Surrogate-model predictions

γ-Sr2GeSe4(100)/β-Mg2Si(110) stack by estimated r²SCAN+rVV10 => work of separation 0.81 J/m²
tetragonal Ta2Ni(110)/hexagonal BaNiO3(10-10) stack by estimated r²SCAN+rVV10 (remark: this method failed a lab check: work of separation) => work of separation 3.88 J/m²
hexagonal Ti(10-10)/face-centered cubic Ni(111) stack by estimated r²SCAN+rVV10 => work of separation 5.21 J/m²
rhombohedral MoB2(10-14)/hexagonal Zr(10-11) stack by estimated r²SCAN+rVV10 => work of separation 4.45 J/m²
L12-ordered CuAu3(111)/trigonal SnSe2(0001) stack by estimated r²SCAN+rVV10 (remark: this method failed a lab check: work of separation) => work of separation 0.86 J/m²
tetragonal TiAlN2(001) [rock salt (100)]/cubic Fe3O4(100) stack by estimated r²SCAN+rVV10 => work of separation 3.72 J/m²
orthorhombic Zr2Se(010)/cubic Sc3InN(111) stack by estimated r²SCAN+rVV10 => work of separation 2.44 J/m²
P42/mnm MoO2(100) on P-1 CaGe2O5(100) by estimated r²SCAN+rVV10 (remark: this method failed a lab check: work of separation) => work of separation 1.24 J/m²